Throughout this document, values are a machine-learned model's estimates of what the named functional would produce, not calculations or measurements. Some random noise has been added.

Using ML-estimated HSE06, we find that the incremental binding energy (separate cluster and interstitial minus the combined complex, all neutral) for the vacancy-centred B2V cluster in Si with an extra W atom between lattice sites attached is 3.8 eV.
Applied to the nearest-neighbour pair of one H atom in place of a host Si atom and an extra Au atom between lattice sites in SiGe, ordered as zinc blende (the real alloy is random), ML-estimated HSE06 gives the neutral binding energy (referenced to the two isolated neutral defects, positive if pairing is favoured) as 2.7 eV.
As for the vacancy-dopant cluster PMgV in silicon, the overall cluster binding energy (all species neutral, positive when more stable than the fully separated parts) with ML-estimated HSE06 comes out at 4.52 eV.
In this work, the pair dissociation energy (energy needed to split the neutral pair into isolated neutral defects) for SiGe, ordered as zinc blende (the real alloy is random) with O occupying one Si site sitting right next to interstitial Sc at the ML-estimated HSE06 level is 2.7 eV.
We report the ML-estimated HSE06 binding energy (separated minus paired, all defects neutral) for interstitial Ni directly beside an interstitial Nb atom in SiGe (F-43m) as about 0.7 eV.
